Read every value below as a machine-learned estimate of what the stated method would give, not as a calculation or measurement. Some random noise has been added.

The estimated r2SCAN data give the segregation energy (best interface site versus semiconductor bulk, negative values favour pile-up) for the TaS2 (relaxed from COD 9007815)/Si(001) heterointerface hosting Bi on the Si sublattice (remark: an idealized interface) as -2.3 eV.
Property: neutral-pair binding energy (positive when the pair is more stable than its separate neutral parts); system: the first-neighbour pair formed by an interstitial Li atom and Mn substituting for Hf in HfO2 (Pca21); estimated HSE06 value: 5.7 eV.
We report the estimated HSE06 interstitial binding energy (relative to the existing neutral cluster and a distant neutral interstitial, positive if bound) for the complex formed when an interstitial Cu atom joins the dopant-decorated vacancy Bi4V in Ge (Fd-3m) as 1.1 eV.
If estimated HSE06 is used for an extra F atom between lattice sites and substitutional Ba on the Ge site in adjacent positions in the SiGe, ordered as zinc blende (the real alloy is random) lattice, the resulting complex binding energy (sum of the two neutral formation energies minus that of the neutral pair) is 2.05 eV.
Q: What is the estimated r2SCAN+rVV10 work of adhesion (energy per area to part the interface into relaxed surfaces, leaving the impurity where the energy is lower) for Sb(0001) on Re-ended rhenium diboride-type ReB2(0001) with C impurities at 3.4e14 cm⁻² where the two meet (remark: this method has passed no lab check, and failed one on pairs that react)? A: 1.4 J/m2.
In the case of Si with substitutional N sitting right next to the Mn interstitial, the neutral-pair binding energy from estimated HSE06 is about 1.4 eV.
Modelling interstitial H added to a vacancy with one In on neighbouring lattice sites in Ge (remark: all defects neutral) with estimated HSE06, one finds that the incremental interstitial binding energy is 1.6 eV.
For one Sb atom in place of a host O atom next to substitutional Ni on the Ge site in GeO2 (P42/mnm), the neutral binding energy (referenced to the two isolated neutral defects, positive if pairing is favoured) at the estimated HSE06 level of theory is about 2.4 eV.
For the first-neighbour pair formed by Be on the Zn sublattice and Se occupying one O site in wurtzite ZnO, estimated HSE06 gives the defect-pair binding energy (all species neutral, positive for attraction) as 0.5 eV.
Estimated HSE06 predicts the total binding energy (fully separated minus clustered, neutral charge states throughout) for the In2BeV cluster in silicon to be 5.12 eV.
